About these data: all values are estimated by a machine-learned model of the named method and are neither calculated nor measured. Some random noise has been added.

For the La-Au pair (La(Ge)–Au(i)) in diamond-cubic Ge, the ML-HSE06 hybrid DFT binding energy (positive if they attract) (between neutral defects) is about 2.0 eV.
ML-HSE06 hybrid DFT puts the pair binding energy (neutral defects, isolated defects minus complex) for a pair made of carbon at an interstitial site and niobium at an interstitial site in α-germanium at 2.2 eV.
The value we adopt for the ML-HSE06 hybrid DFT pairing energy (positive means attraction) for neutral defects of In on Ge's site next to interstitial Hf in diamond-cubic Ge (Fd-3m) is 1.43 eV.
For the complex binding energy for neutral pair from neutral constituents (> 0 is attractive) of the complex formed by a beryllium substitutional and a lanthanum substitutional in germanium, ML-HSE06 hybrid DFT yields 1.21 eV.
Method: ML-HSE06 hybrid DFT; property: E_b (energy released on pairing) for neutral pair from neutral constituents; structure: Se on Ge's site next to interstitial Fe in zinc-blende SiGe (F-43m, an ordered alloy); value: 1.3 eV.
The Eb (> 0 is attractive) for neutral pair from neutral constituents that ML-HSE06 hybrid DFT assigns to interstitial Ag next to interstitial Zr in diamond-cubic Ge (Fd-3m) is about 0.96 eV.
For the Ag-Pd pair (Ag_Si–Pdᵢ) in zinc-blende SiGe (ordered mixed crystal), the ML-HSE06 hybrid DFT binding energy (positive if they attract) (between neutral defects) is 1.7 eV.
Note on the Fe_i defect held at a complex of one vacancy and one Se on adjoining lattice sites in diamond-cubic Ge (Fd-3m): sequential binding energy (energy with which the preformed neutral cluster holds one further neutral interstitial) with ML-HSE06 hybrid DFT is 3.2 eV.
The ML-HSE06 hybrid DFT number for the capture energy (drop in energy on adding one neutral interstitial to the neutral cluster) of interstitial Mo added to a monovacancy with one Sb substituted in its first shell in germanium is 2.7 eV.
